# Machine-learning estimates for known or invented materials

| crystal | space group | theory | remark | top zone-centre optical mode [cm^-1] |
|---|---|---|---|---|
| CuLaGaS$_{3}$ | Cm | ML-DFT (r2SCAN) | without LO-TO splitting | 355 |
| Sr$_{6}$Pd$_{5}$ | Immm | ML-DFT (r2SCAN) | without LO-TO splitting | 148 |
| AcLa2Y6Bi3S18 | I-42m | ML-DFT (r2SCAN) | without LO-TO splitting | 324 |
| BeSiP2 | I-42d | ML-DFT (r2SCAN) | without LO-TO splitting | 603 |
| Li$_{8}$La$_{2}$Mg$_{2}$BiAs$_{5}$ | P$\bar{1}$ | ML-DFT (r2SCAN) | without LO-TO splitting | 393 |
| Y$_{6}$HfTe$_{11}$S$_{6}$ | R$\bar{3}$ | ML-r2SCAN+rVV10 | without LO-TO splitting | 309 |
| LiGa$_{6}$Si | R$\bar{3}$m | ML-DFT (r2SCAN) | without LO-TO splitting | 387 |
| AgPdSbSe$_{3}$ | P2$_{1}$2$_{1}$2$_{1}$ | ML-r2SCAN+rVV10 | without LO-TO splitting | 251 |
| IrAsTe | P2$_{1}$ | ML-DFT (r2SCAN) | without LO-TO splitting | 267 |
| NbAsO$_{3}$ | P2$_{1}$/m | ML-DFT (r2SCAN) | without LO-TO splitting | 815 |
| BeNb$_{2}$O$_{6}$ | Pbcn | ML-hybrid DFT (HSE06) | without LO-TO splitting | 974 |
| NiSc2GeO6 | R3 | ML-r2SCAN+U | without LO-TO splitting | 681 |
| Zr$_{2}$C$_{2}$O$_{7}$ | P2$_{1}$/m | ML-hybrid DFT (HSE06) | without LO-TO splitting | 1557 |
| Cu7Ag2Sb2Se8S2 | P3m1 | ML-DFT (r2SCAN) | without LO-TO splitting | 311 |
| Li$_{3}$CrO$_{4}$F | P$\bar{4}$3m | ML-DFT (r2SCAN) | without LO-TO splitting | 941 |
| BaLaAl$_{4}$ | Pmma | ML-DFT (r2SCAN) | without LO-TO splitting | 350 |